Throughout this document, values are a machine-learned model's estimates of what the named functional would produce, not calculations or measurements. Some random noise has been added.

When Ca on B's site next to interstitial O in BN (F-43m) is treated with estimated HSE06 hybrid DFT, the binding energy of the complex (neutral pair from neutral constituents, positive if bound) is 1.47 eV.
For CuAu(101) on rhombohedral perovskite-structured lanthanum aluminate (101̄0) with 9.3 atoms of F per square nanometre between them (remark: not checked against measurements), the relaxed adhesion energy (work per area to split the interface, minimized over which surface keeps the impurity) at the estimated r2SCAN meta-GGA level of theory is 1.48 J m-2.
Using estimated r2SCAN meta-GGA, we find that the dopant segregation energy (positive if the dopant prefers the semiconductor interior to every interface site) for interstitial Sc at an interface site in the NbPt₂ (relaxed from COD 1523673)/silicon(110) stack (remark: an idealized interface) is -3.0 eV.
Here the E_bind (neutral defects, positive means attraction) for a defect pair of a missing silicon atom and cobalt substituting for germanium in zinc-blende Si₀.₅Ge₀.₅ (compositionally ordered alloy) is given by estimated HSE06 hybrid DFT as 1.57 eV.
The table lists the estimated HSE06 hybrid DFT binding energy for neutral defects (positive = bound) for N incorporated on the O sublattice neighboring a vanadium interstitial defect in cubic indium oxide as about 3.56 eV.
